# Properties predicted by machine learning (not simulated directly)

ML-HSE06 on a learned potential's paths predicts that Cu diffusion via vacancies in CuP2O6 (P-1) (ion charge: 2, path: the easiest) has a diffusion energy barrier of 1.4 eV.
ML-hybrid DFT (HSE06) gives AgInMoO5 (C2/c) a predicted bandgap energy of 2.8 eV.
ML-DFT (r2SCAN) predicts that the (130) surface of CaAg2Au (Cmcm) has an electron work function of 3.5 eV.
ML-r2SCAN+rVV10 with HSE06 band edges predicts that Mg_Hf in Ag2MgHfTe4 (I-42m) (remark: further charges may be stable) has a charge-state transition level (0/−) referenced to the VBM of 0.3 eV.
ML-hybrid DFT (HSE06) gives CaCuPSeF4 (P4/nmm) a predicted bandgap energy of 1.4 eV.
ML-DFT (r2SCAN) gives Be2ZnTe3Ru3S6 (R3m) an ε(0) of 14.
ML-r2SCAN+rVV10 gives Sr6Au5Sb (Immm) a plasma frequency of 3.3 eV.
ML-r2SCAN with hybrid band edges gives an amorphous Ho0.6Si0.4O1.7 gate dielectric on GaAs (remark: a learned potential made the glass; this method failed a lab check; 4f levels left out) a conduction band offset (insulator relative to the semiconductor) of 2.6 eV.